amorphous Si76Sr16B8 oxynitride with 59% N / ML-r²SCAN+rVV10 (remark: a learned potential made the glass) / formation energy -1.84 eV/atom
amorphous In₀.₅₅Si₀.₃Al₀.₁₅O₁.₆₅ / ML-r²SCAN+rVV10 (remark: a learned potential made the glass) / formation energy -2.37 eV/atom
amorphous Sc69Hf31 oxide / ML-r²SCAN+rVV10 (remark: a learned potential made the glass) / formation energy -3.77 eV/atom
amorphous Sn53Nb21In14As12 oxide / ML-r²SCAN+rVV10 (remark: a learned potential made the glass) / formation energy -1.99 eV/atom
amorphous Sb31In37S32 / ML-r²SCAN+rVV10 (remark: a learned potential made the glass) / formation energy -0.28 eV/atom
amorphous Ag22In11S41Se26 / ML-r²SCAN+rVV10 (remark: a learned potential made the glass) / formation energy -0.11 eV/atom
amorphous boron silicon oxynitride (Si/(B+Si) = 0.2, N/(N+O) = 0.18) / ML-r²SCAN+rVV10 (remark: a learned potential made the glass) / formation energy -2.27 eV/atom
amorphous germanium strontium oxynitride (Sr/(Ge+Sr) = 0.39, N/(N+O) = 0.14) / ML-r²SCAN+rVV10 (remark: a learned potential made the glass) / formation energy -2.09 eV/atom
amorphous Fe₀.₇₆Hf₀.₀₇Si₀.₁₇ / ML-r2SCAN (remark: a learned potential made the glass) / formation energy -0.07 eV/atom
amorphous silicon boron aluminum oxynitride (B/(Si+B+Al) = 0.18, Al/(Si+B+Al) = 0.1, N/(N+O) = 0.77) / ML-r²SCAN+rVV10 (remark: a learned potential made the glass) / formation energy -1.43 eV/atom
amorphous Sb₀.₁₅Te₀.₄₇Se₀.₃₈ / ML-r²SCAN+rVV10 (remark: a learned potential made the glass) / formation energy 0.02 eV/atom
amorphous Al₀.₆₂Zr₀.₂₂Si₀.₁₆O₁.₆₉ / ML-r²SCAN+rVV10 (remark: a learned potential made the glass) / formation energy -3.27 eV/atom
amorphous Bi₀.₄₆Mg₀.₃₁Hf₀.₂₁In₀.₀₂O₁.₄₅ / ML-r²SCAN+rVV10 (remark: a learned potential made the glass) / formation energy -2.33 eV/atom
amorphous Ta₀.₇₆Te₀.₀₉Bi₀.₀₈Si₀.₀₇O₂.₃₄ / ML-r²SCAN+rVV10 (remark: a learned potential made the glass) / formation energy -2.77 eV/atom
amorphous Hf₀.₈₁Ba₀.₁₉O₁.₈₁ / ML-r²SCAN+rVV10 (remark: a learned potential made the glass) / formation energy -3.68 eV/atom
amorphous lanthanum barium boron oxynitride (Ba/(La+Ba+B) = 0.14, B/(La+Ba+B) = 0.1, N/(N+O) = 0.28) / ML-r²SCAN+rVV10 (remark: a learned potential made the glass) / formation energy -2.83 eV/atom